Estimates from a network trained on simulations for real and hypothetical materials (not first-principles results):

[ML-r2SCAN+rVV10] ordered Sn3AsTe0.5Se1.5 (#12): E_f = -0.3 eV atom⁻¹
[ML-r2SCAN+rVV10] PdGa2Se4 (P42/mnm): E_f = -0.6 eV atom⁻¹
[ML-r2SCAN meta-GGA] YFeIrN (yttrium iron iridium nitride) (#129): E_f = -0.9 eV atom⁻¹
[ML-r2SCAN meta-GGA] CsMgReH9 (Pnma): E_f = -0.2 eV atom⁻¹